Approximate values: calculated results with some random noise added.

As for a pair made of a carbon-for-boron substitution and a sulfur-for-nitrogen substitution (CB–SN) in BN (F-43m) (remark: C_B–S_N can rearrange into a lower defect), the lowest energy found relative to the nearest pair (charge +2, 2.99 Å apart) with approximate DFT (r2SCAN) comes out at 0.16 eV.
Question: For Mg on Al's site next to Mg on Al's site in wurtzite AlN (P63mc), what is the lowest energy found relative to the nearest pair (charge -2, 4.37 Å apart) in approximate DFT (r2SCAN)? Answer: -0.2 eV.
For a pair made of a sulfur-for-phosphorus substitution and a silicon-for-indium substitution (SP–SiIn) in zinc-blende InP (F-43m), the lowest energy found relative to the nearest pair (charge +2, 4.9 Å apart) at the approximate DFT (r2SCAN) level of theory is -0.39 eV.
The entry for a pair made of a beryllium-for-gallium substitution and a sulfur-for-oxygen substitution (BeGa–SO) in beta-Ga2O3 records the approximate DFT (r2SCAN) lowest energy found relative to the nearest pair (charge -1, 3.3 Å apart) as 0.0 eV.
Applied to a pair made of a nitrogen-for-oxygen substitution and a vacant oxygen site (NO–VO) in cubic Sc2O3, approximate DFT (r2SCAN) gives the lowest energy found relative to the nearest pair (charge +1, 3.99 Å apart) as about -0.02 eV.
Our approximate DFT (r2SCAN) estimate of the lowest energy found relative to the nearest pair (charge +2, 4.33 Å apart) for a pair made of a fluorine-for-oxygen substitution and a germanium-for-aluminum substitution (FO–GeAl) in sapphire (Al2O3) is about -0.46 eV.
Approximate DFT (r2SCAN) lowest energy found relative to the nearest pair (charge 0, 4.52 Å apart) for a pair made of a tin substitutional and a tin substitutional (SnSi–SnSi) in Si-I: about -0.11 eV.
The lowest energy found relative to the nearest pair (charge -1, 4.56 Å apart) for a pair made of a lithium-for-zinc substitution and a magnesium-for-zinc substitution (LiZn–MgZn) in wurtzite ZnO (P63mc), according to approximate DFT (r2SCAN), is about 0.04 eV.
